A fitted model's guesses for real and hypothetical materials:

formula	space group	case	theory	remark	result
Ni20Zn3B6	Fm-3m	Ni migration by the vacancy mechanism, path: the easiest	ML-r2SCAN on a learned potential's paths	-	migration barrier 1.2 eV
Sc3W2Ga3	Cmcm	-	ML-r2SCAN	-	plasma energy ħω_p 2.4 eV
GaAs0.5Sb0.5/In0.8125Ga0.1875As0.25P0.75 interface grown on AlAs0.875Sb0.125(110)	-	-	ML-HSE06+SOC	this method failed a lab check	valence band offset of GaAs0.5Sb0.5 with respect to In0.8125Ga0.1875As0.25P0.75 0.7 eV
amorphous Al58Si20W13Mg9 oxide	-	-	ML-r2SCAN	a learned potential made the glass	total dielectric constant (electronic + ionic) 8
zinc telluride (110)/zinc selenide (111)A	-	-	ML-r2SCAN+rVV10	this method failed a lab check	W_sep 0.4 J/m²
SiGe3B3NO11	P21/c	-	ML-r2SCAN	-	m_h* 6 mₑ
In0.0625Ga0.9375P0.5625Sb0.4375/In0.3125Ga0.6875P interface grown on GaAs(001)	-	-	ML-HSE06+SOC	this method failed a lab check	valence band offset of In0.0625Ga0.9375P0.5625Sb0.4375 with respect to In0.3125Ga0.6875P 0.8 eV
Np2Ta2In3Ga6Ru4	Immm	-	ML-r2SCAN	-	predicted VBM–CBM gap 0.0 eV
amorphous Ta0.53Bi0.3B0.17Ox	-	-	ML-r2SCAN	a learned potential made the glass	total dielectric constant (electronic + ionic) 20
SnO2	Pbca	oxygen vacancy (V(O)) diffusion, ion charge: -2, path: the easiest	ML-r2SCAN on a learned potential's paths	-	migration barrier 1.0 eV
film of Ir3Ni on a-Al2O3, with 4.5 O/nm² at the interface	-	-	ML-r2SCAN	a learned potential made the glass; this method failed a lab check	effective metal work function 5.8 eV
Ac2W3O12	Pbcn	-	ML-r2SCAN0	-	ε_s 5.9
ordered Mg0.5Cd0.5Te0.5S0.5	I4/mmm	diffusion of interstitial cadmium, ion charge: 1, path: the easiest	ML-r2SCAN on a learned potential's paths	-	migration barrier 0.2 eV
MgGaO(AsO4)	P-1	-	ML-r2SCAN+U	-	m_h* 4 mₑ
monolayer GaTe on Re(10-10)	-	-	ML-r2SCAN+rVV10 with HSE06 band edges	this method failed a lab check	φ_Bn 0.9 eV
zinc metavanadate (001)/AgScO2(0001)	-	-	ML-r2SCAN+rVV10	this method failed a lab check	W_sep 1.0 J/m²